Approximate values from a learned model for real and hypothetical materials (not simulated directly)

When Li₂Cu₂NpTe₄ [No. 12] is calculated with ML-r2SCAN+rVV10, the T_vis of a 10 nm film is 52.6 %. We ran ML-r²SCAN on Pd4AuGe [C2/m] and found that its T_vis of a 10 nm film is 28.2 %. When PdCa2Pt2 [Cmc21] is calculated with ML-r²SCAN, the T_vis of a 10 nm film is 32.5 %. When Ca₃NaTa₃Sn₂ [No. 189] is calculated with ML-r²SCAN, the T_vis of a 10 nm film is 29.8 %.